Approximate values from a learned model for materials that may not exist

With ML-r²SCAN shifted to the HSE06 gap, we obtain for In2VO8As (Pmma) a birefringence at long wavelengths of 0.122. Calculations on Sc20GeTe7Ir12 (P-1) with ML-r²SCAN+rVV10 yield a reflectance (450 nm) of 42.8 %. Calculations on Sb8H8N2O4P2 (P21/c) with ML-r²SCAN with spin–orbit coupling yield a valence spin splitting of 0.00 meV. Calculations on OsBiPSb (P4/nmm) with ML-r2SCAN yield a sunlight absorbed by an opaque piece of 44.6 %. Calculations on ZnB2S4 (I-42m) with ML-r2SCAN yield a hole density of states mass of 1.93 m_e. Calculations on NaRbSiS3 (P-1) with ML-r²SCAN+rVV10 shifted to the HSE06 gap yield an onset of direct absorption at 10 per μm of 5.00 eV. With ML-r²SCAN+rVV10 with HSE06 band edges, we obtain for SrSe(100) [Fm-3m]/C(110) [Fd-3m], coincidence cell 2 a conduction offset (film less substrate) of -1.78 eV. With ML-r2SCAN, we obtain for Ga3Mg2Sr2 (Cmcm) a Poisson ratio of 0.237. With ML-r²SCAN+rVV10, we obtain for C4H2MgN2O5S (P21) an estimated gap slope with log volume of 0.42 eV. With ML-r2SCAN, we obtain for BeMg3S4 (Pmn21) a birefringence of 0.022. With ML-r²SCAN+rVV10, we obtain for Mg8Se7Te (P-1) a vibrational free energy (1000 K) of -388 meV/atom. With ML-r²SCAN+rVV10, we obtain for PdNi2BaAs (P21/c) a reflectance (633 nm) of 50.4 %. With ML-r2SCAN, we obtain for AlAgSiS4 (I4cm) an ionic permittivity of 2.22. Calculations on Mg2SiSnO6 (R3) with ML-r2SCAN yield an ionic permittivity of 7.4. With ML-r²SCAN+rVV10 and r²SCAN, we obtain for CsBCdTe3 (Cmcm) an electron polaron mass of 0.81 m_e. Calculations on C4H12SiN (P21/c) with ML-r²SCAN+rVV10 yield a density of 1.31 g/cm³.